Estimated by a model fitted to DFT

MgV₂O₆(001) with a TaTe₄(110) overlayer by surrogate r2SCAN+rVV10 (remark: this method failed a lab check: work of separation) → ideal work of separation 0.26 J/m2
IrO₂(101) with a Rh(100) overlayer by surrogate r2SCAN+rVV10 → ideal work of separation 3.4 J/m2
Pm-3m RuAl(100) on P42/mnm RuO2(100) by surrogate r2SCAN+rVV10 → ideal work of separation 3.74 J/m2
BAs(111)B with an InN(0001)A overlayer by surrogate r2SCAN+rVV10 → ideal work of separation 4.45 J/m2
P63/mmc WSe2(0001) on I4/mmm Sr4P2O(001) by surrogate r2SCAN+rVV10 → ideal work of separation 0.49 J/m2
LaZn(110) with a PdCu₃(100) overlayer by surrogate r2SCAN+rVV10 → ideal work of separation 2.96 J/m2
CuBr(100) with a ScRh₃(110) overlayer by surrogate r2SCAN+rVV10 (remark: this method failed a lab check: work of separation) → ideal work of separation 1.74 J/m2
P-6m2 WC(11-20) on R-3m RbErO2(0001) by surrogate r2SCAN+rVV10 (remark: this method failed a lab check: work of separation) → ideal work of separation 0.43 J/m2
Ti₂AlN(101̄0) with a Zr₃AlN(001) overlayer by surrogate r2SCAN+rVV10 → ideal work of separation 2.22 J/m2
AlP(110) with a KNbO₃(100) overlayer by surrogate r2SCAN+rVV10 → ideal work of separation 0.43 J/m2
Dy₂O₃(110) with a LaGaO₃(001) overlayer by surrogate r2SCAN+rVV10 → ideal work of separation 1.78 J/m2
P63/mmc CrSb(10-10) on P6/mmm ThNi2(0001) by surrogate r2SCAN+rVV10 → ideal work of separation 3.24 J/m2
I41/amd WB(001) on P63/mmc Tc(10-10) by surrogate r2SCAN+rVV10 → ideal work of separation 5.41 J/m2
NaBr(100) with a TiIr₃(100) overlayer by surrogate r2SCAN+rVV10 (remark: this method failed a lab check: work of separation) → ideal work of separation 0.48 J/m2
LuMg(100) with a Nb₆C₅(110) overlayer by surrogate r2SCAN+rVV10 → ideal work of separation 3.55 J/m2
Ti₅Si₃(101̄1) with a Hf(101̄1) overlayer by surrogate r2SCAN+rVV10 → ideal work of separation 3.82 J/m2
Bi₂O₃(010) with a BaAg₅(112̄1) overlayer by surrogate r2SCAN+rVV10 (remark: this method failed a lab check: work of separation) → ideal work of separation 0.78 J/m2
Pnma Nb2C(201) on Pm-3m SrMg(111) by surrogate r2SCAN+rVV10 → ideal work of separation 2.59 J/m2
HoMg(100) with a Nb₃Si(100) overlayer by surrogate r2SCAN+rVV10 → ideal work of separation 3.15 J/m2
Be(0001) on TiO2-ended BaTiO3(001) (cubic perovskite structure) by surrogate r2SCAN+rVV10 (remark: this method failed a lab check: a work of adhesion's change between two substrates) → ideal work of separation 1.31 J/m2
SrTiO₃(100) with a Pt₂Si₃(101̄0) overlayer by surrogate r2SCAN+rVV10 (remark: this method failed a lab check: work of separation) → ideal work of separation 1.47 J/m2
CuInS₂(110) with a TiC(100) overlayer by surrogate r2SCAN+rVV10 (remark: this method failed a lab check: work of separation) → ideal work of separation 0.91 J/m2
PtSi(011) with an YSe(100) overlayer by surrogate r2SCAN+rVV10 → ideal work of separation 1.89 J/m2
P63/mcm Y5Si3(0001) on P63mc CdSe(0001)B by surrogate r2SCAN+rVV10 (remark: this method failed a lab check: work of separation) → ideal work of separation 1.86 J/m2
Fm-3m GeTe(100) on P-3m1 TiS2(0001) by surrogate r2SCAN+rVV10 → ideal work of separation 0.47 J/m2
SiS₂(010) with a Zr₅Te₄(110) overlayer by surrogate r2SCAN+rVV10 (remark: this method failed a lab check: work of separation) → ideal work of separation 0.39 J/m2
I4/mmm In(101) on I4/mcm Mo2B(001) by surrogate r2SCAN+rVV10 → ideal work of separation 2.93 J/m2
ZrB₂(101̄1) with a PtIn₂(111) overlayer by surrogate r2SCAN+rVV10 → ideal work of separation 1.94 J/m2
Pt(001) on top of Bi₂O₃(1̄01) by surrogate r2SCAN+rVV10 (remark: this method failed a lab check: a work of adhesion's change between two substrates) → ideal work of separation 1.29 J/m2
BaMg₂As₂(101̄1) with a Sn(101) overlayer by surrogate r2SCAN+rVV10 (remark: this method failed a lab check: work of separation) → ideal work of separation 0.71 J/m2
P-6m2 TaN(10-10) on I41/amd YPO4(100) by surrogate r2SCAN+rVV10 (remark: this method failed a lab check: work of separation) → ideal work of separation 0.63 J/m2
AuI(001) with a RhSi(100) overlayer by surrogate r2SCAN+rVV10 (remark: this method failed a lab check: work of separation) → ideal work of separation 0.49 J/m2